These calculated values have been blurred a little, so none is exact

approximate HSE06 predicts that C_O in ferroelectric orthorhombic HfO2 has a (+1/+2) level's depth below the conduction band minimum of 3.02 eV.